Approximate values from a learned model for known or invented materials

In5Ga5Ag2Te16 [P-1]
functional: ML-r²SCAN
hole mass: 0.98 mₑ

AlAs0.6875P0.3125/AlAs0.25P0.75 on Al0.125Ga0.875P(110)
functional: ML-HSE06 + SOC
remark: this method failed a lab check
valence-band edge of AlAs$_{0.6875}$P$_{0.3125}$ above that of AlAs$_{0.25}$P$_{0.75}$: 0.34 eV

amorphous Hf59Si18Al16Zr7 oxide
functional: ML-r²SCAN+rVV10
remark: a learned potential made the glass
energy of formation: -3.50 eV per atom

amorphous ZrO$_{2}$ covered by crystalline Ta$_{3}$NbC$_{4}$
functional: ML-r²SCAN
remark: a learned potential made the glass
rigid work of separation: 2.01 J m⁻²

TaNdO$_{4}$ [I-4]
functional: ML-r²SCAN
hole mass: 3.5 mₑ

In$_{2}$Mg$_{5}$Sr$_{5}$As$_{2}$ [I4/mcm]
functional: ML-HSE06
predicted band gap: 0.00 eV

Zr$_{9}$Hg$_{3}$Ge$_{3}$Os$_{4}$Pt$_{3}$ [P1]
functional: ML-r²SCAN
remark: without LO-TO splitting
highest phonon wavenumber at q = 0 (without LO–TO splitting): 250 cm-1

Pa2N3F [P42/mcm]
functional: ML-HSE06
predicted band gap: 2.51 eV

Pd$_{3}$PaC(110) surface [Pm-3m]
functional: ML-r²SCAN
work function: 3.89 eV

Na(CH$_{4}$ON$_{2}$)I·H$_{2}$O [C2]
functional: ML-r²SCAN+rVV10
hole mass: 3.8 mₑ

Ag(110) contact to 1L-WSe$_{2}$
functional: ML-r²SCAN+rVV10 with HSE06 band edges
remark: this method failed a lab check
electron injection barrier: 0.49 eV

non-crystalline Hf$_{97}$H$_{3}$ (density 2.381 g/cm³)
functional: ML-r²SCAN+rVV10
remark: a learned potential made the glass
energy of formation: 0.23 eV per atom

NiLi$_{2}$O$_{2}$ [Cmc2$_{1}$]
functional: ML-r²SCAN+U
rigidity modulus: 56 GPa

Lu$_{2}$SrTe$_{4}$ [Pnma]
functional: ML-r²SCAN+rVV10
electron band mass: 0.42 mₑ

non-crystalline Si$_{34}$H$_{66}$ (density 2.146 g/cm³)
functional: ML-r²SCAN+rVV10
remark: a learned potential made the glass
E-modulus: 81 GPa

Zn$_{4}$La$_{3}$Ba$_{2}$F$_{21}$ [I-4]
functional: ML-r²SCAN
static k value: 13.5

Ag5Pd2F12 [P-1], (110) surface
functional: ML-r²SCAN
surface energy: 0.33 J m⁻²

Sr3Y3Ag3PoS11 [Cmcm]
functional: ML-r²SCAN
electron band mass: 0.80 mₑ

CdLi$_{2}$GeSe$_{4}$ [I-42m], vanadium replacing Cd
functional: ML-r²SCAN+rVV10 with HSE06 band edges
remark: further charges may be stable
(0/-1) thermodynamic transition level above the valence band edge: 2.70 eV

TlLi$_{2}$Br$_{3}$ [Immm]
functional: ML-r²SCAN+rVV10
predicted band gap: 3.60 eV

Mn [Im-3m], dilute limit of Te doping
functional: ML-r²SCAN
enthalpy of solution from the pure element: 0.58 eV

InSr$_{3}$Ge$_{3}$ [Cmcm]
functional: ML-r²SCAN
predicted band gap: 0.00 eV

amorphous SiO$_{2}$/HfO$_{2}$ with a mixed-oxide dipole layer (75% Ta, 25% Dy)
functional: ML-r²SCAN
remark: a learned potential made the glass; this method failed a lab check; the HfO2 is largely crystalline
change in threshold voltage: -0.148 V

UNd$_{6}$O$_{12}$(0001) surface [R-3]
functional: ML-r²SCAN
remark: 4f levels left out
valence band maximum below the vacuum level: 5.68 eV

LiCs$_{2}$BS$_{3}$ [C2]
functional: ML-r²SCAN+rVV10
E$_{f}$: -1.26 eV per atom

orthorhombic NiGe(001) covered by orthorhombic Cs$_{2}$P$_{3}$(001)
functional: ML-r²SCAN+rVV10
remark: this method failed a lab check
work per unit area to separate the interface into two free surfaces: 0.45 J m⁻²

BaNaAs [P-62m]
functional: ML-r²SCAN+rVV10
bulk modulus B$_{0}$: 35.1 GPa

Ti$_{3}$ZrSn$_{4}$O$_{12}$ [I4mm], migration of the Sn vacancy, ion charge: 2, path: the easiest
functional: ML-r²SCAN on a learned potential's paths
activation energy for migration: 1.88 eV

La18Y16Pt3C6S17 [P21/m]
functional: ML-r²SCAN+rVV10
predicted band gap: 0.00 eV

GaP0.25Sb0.75/Hg0.375Zn0.625Se on ZnSe(001)
functional: ML-HSE06 + SOC
remark: this method failed a lab check
valence-band edge of GaP$_{0.25}$Sb$_{0.75}$ above that of Hg$_{0.375}$Zn$_{0.625}$Se: 1.18 eV

Ca$_{12}$IBr$_{7}$O$_{8}$ [Fm-3m]
functional: ML-HSE06
predicted band gap: 4.87 eV

tetragonal TiAlN$_{2}$(001) [rock salt (100)] covered by hexagonal WC(11-20)
functional: ML-r²SCAN+rVV10
remark: this method failed a lab check
work per unit area to separate the interface into two free surfaces: 3.92 J m⁻²